Machine-learning estimates, not calculations

Substitutional Li on the B sublattice paired with a vacant B site in h-BN was studied in ML-predicted HSE06, where its complex binding energy with E_F at mid-gap equals 2.17 eV. O_Ru with a neighbouring V_Ru in Ru (hcp) was studied in estimated r2SCAN, where its migration barrier equals 1.48 eV. Zn on Ge's site next to interstitial H in diamond-cubic Ge (Fd-3m) was studied in surrogate HSE06, where its energy released by the reaction Zn_Ge(-2) + H_i(+1) → Zn_Ge–H_i(-1) equals 1.1 eV. Within ML-predicted HSE06, an extra, interstitial N atom beside As at a N site in wurtzite AlN is found to have a binding energy (positive if they attract) (between neutral defects) of 0.61 eV. Within ML-predicted HSE06, As on the Se sublattice with an interstitial H atom as its nearest neighbour in zinc-blende ZnSe is found to have an energy lowering upon pairing, As_Se(-1) + H_i(+1) → As_Se–H_i(0) of 1.29 eV. The O_Zn-Li_i complex in B4 ZnO was studied in surrogate HSE06, where its binding energy (positive if they attract) (O_Zn(+2) + Li_i(+1) → O_Zn–Li_i(+3)) equals -0.36 eV. Within ML-predicted HSE06, Li on Hf's site next to W on Zr's site in HfZrO4 (Pc) (an ordered alloy) is found to have a charge-conserving binding energy for Li_Hf(0) + W_Zr(+2) → Li_Hf–W_Zr(+2) of 0.45 eV. Pd on Si's site next to interstitial Co in silicon was studied in ML-predicted HSE06, where its defect-pair binding energy for Pd_Si(-1) + Co_i(+1) → Pd_Si–Co_i(0) equals 0.97 eV. Within ML-HSE06, P substituting for Zr and Ba on the Zr sublattice side by side in monoclinic ZrO2 is found to have a binding energy (positive if they attract) (Ba_Zr(-2) + P_Zr(-1) → Ba_Zr–P_Zr(-3)) of 0.45 eV. Within ML-HSE06, Na at an interstitial site as a nearest neighbour of a single Ga vacancy in ZB GaAs (remark: shallow levels aren't counted) is found to have an energy of the -1/-2 transition above the valence band top of 0.15 eV. The In_Hf-O_Hf pair in ferroelectric orthorhombic HfO2 was studied in estimated HSE06, where its binding energy of the complex formed via In_Hf(-1) + O_Hf(-1) → In_Hf–O_Hf(-2) equals 0.21 eV. The 1NN complex of the Zn-on-Ga substitution with one Ni atom in an interstitial position in monoclinic Ga2O3 was studied in ML-HSE06 (remark: shallow levels aren't counted), where its E(0/-1) − E_VBM equals 3.71 eV. Within estimated HSE06, the S_F substitutional defect in the first coordination shell of Ta on the Ca sublattice in fluorite CaF2 is found to have a stabilization energy of the pair in S_F(-1) + Ta_Ca(+1) → S_F–Ta_Ca(0) of 1.51 eV. Within surrogate HSE06, a complex of arsenic at an oxygen site and lanthanum in place of one titanium atom in anatase TiO2 (I41/amd) is found to have a binding energy of the pair in charge state 0 of 0.43 eV. A single N vacancy and the N monovacancy side by side in hexagonal GaN was studied in estimated HSE06, where its pair binding energy (v_N(0) + v_N(0) → v_N–v_N(0)) equals 1.07 eV. Within surrogate HSE06, a single Li interstitial adjacent to Ta substituting for Y in cubic Y2O3 (remark: shallow levels aren't counted) is found to have a ε(-1/-2) referenced to the valence band edge of 5.62 eV. The V_Al-Co_i pair in α-Al2O3 (R-3c) was studied in ML-HSE06, where its binding energy of the +1 complex equals 3.88 eV. Within ML-HSE06, the Ag_B-Ni_i pair in zinc-blende BAs (remark: shallow levels aren't counted) is found to have a transition level above valence band (+1/0) of 0.21 eV. Within surrogate HSE06, a nearest-neighbor pair of Sb on the C site and Pt replacing a C atom in diamond is found to have an energy gain upon Pt_C(-2) + Sb_C(+1) → Pt_C–Sb_C(-1) of 3.31 eV. Within ML-predicted HSE06, the W_Sc-Na_i complex in bixbyite Sc2O3 is found to have a binding energy of the +4 complex of -0.51 eV. Nb on Hf's site next to a vacancy of Si in hafnon (HfSiO4) was studied in estimated HSE06, where its pair binding energy (Nb_Hf(+1) + v_Si(0) → Nb_Hf–v_Si(+1)) equals 0.61 eV. The first-neighbour pair formed by the Lu-on-Si substitution and the Sc_Si substitutional defect in Si2N2O (Cmc21) was studied in surrogate HSE06 (remark: shallow levels aren't counted), where its ε(-1/-2) referenced to the valence band edge equals 2.33 eV. The first-neighbour pair formed by the Sr-on-Mg substitution and a vacant O site in rock-salt MgO was studied in ML-estimated HSE06, where its pair binding energy for a Fermi level at the valence band's top equals 0.44 eV. Lu_int in the +3 charge state in tetragonal SrTiO3 was studied in surrogate r2SCAN, where its diffusion barrier equals 1.97 eV. Within ML-estimated HSE06, Ru_Si + V_Si complex in the +1 charge state in SiC (F-43m) (3C) is found to have a diffusion barrier of 5.81 eV. Within surrogate r2SCAN, the S interstitial with charge +2 in GaSb (zinc-blende) is found to have an energy barrier for diffusion (excluding formation) of 1.13 eV. Within ML-predicted r2SCAN, Ti in interstitial configuration in charge state +2 in rutile SnO2 is found to have a long-range migration barrier of 1.05 eV. The interstitial Fe atom [0] in In2O3 (bixbyite) was studied in ML-predicted r2SCAN, where its long-range migration barrier equals 0.85 eV. Diffusing Ca interstitials with charge +2 in Cu2O (cuprite) was studied in surrogate r2SCAN, where its migration barrier equals 0.35 eV. Magnesium at a tungsten site beside lutetium in place of one tungsten atom in 2H-WS2 (P63/mmc) was studied in ML-HSE06 (remark: shallow levels aren't counted), where its transition level above valence band (-3/-4) equals 1.47 eV. A complex of Sn on the Zr sublattice and one O atom in place of a host Zr atom at nearest-neighbour separation in ZrSiO4 (I41/amd) was studied in estimated HSE06 (remark: shallow levels aren't counted), where its thermodynamic -3/-4 level above the valence band equals 5.12 eV.